# Output of a DFT surrogate for materials that may not exist

Cu2PdPbO6 (P21), at 300 K; ML-r2SCAN+U; phonon thermal conductivity of the isotopically pure crystal 7 W/mK
Be3Al2P4 (I-42m), at 300 K; ML-r2SCAN+rVV10; phonon thermal conductivity of the isotopically pure crystal 42 W/mK
Ac3Sc4Al3Te15 (C2/m), at 300 K; ML-r2SCAN+rVV10; phonon thermal conductivity of the isotopically pure crystal 0.9 W/mK
In2PbSe4 (I4/m), at 300 K; ML-r2SCAN+rVV10; phonon thermal conductivity of the isotopically pure crystal 0.7 W/mK
La9Nb9Au2CO25 (P21/c), at 300 K; ML-r²SCAN; phonon thermal conductivity of the isotopically pure crystal 3.2 W/mK
CuSiF6 (Pc), at 300 K; ML-r²SCAN; phonon thermal conductivity of the isotopically pure crystal 3 W/mK
ordered SnSe1.5S0.5 (C2), temperature: 300; ML-r2SCAN+rVV10; r2SCAN-BTE orientationally averaged lattice thermal conductivity at room temperature in the isotopically pure limit 2.7 W/mK
Hg3CrO6 (P-1); ML-r2SCAN+rVV10; r2SCAN-BTE orientationally averaged lattice thermal conductivity at room temperature in the isotopically pure limit 1.2 W/mK